{"formula": "BaYAgSe3", "sg": "Cmcm", "case": "Cs on Ba's site, in the growth that favours it most", "xc": "ML-r2SCAN+rVV10 with HSE06 band edges", "remark": "further charges may be stable", "ΔHf (EF = E_VBM + Eg/2) [eV]": -0.19}
{"formula": "AlAgTeS", "sg": "#9", "case": "antisite Al on the Ag sublattice, at the chemical potential limit most favorable to the defect", "xc": "ML-r2SCAN+rVV10 with HSE06 band edges", "remark": "further charges may be stable", "ΔHf (EF = E_VBM + Eg/2) [eV]": 1.90}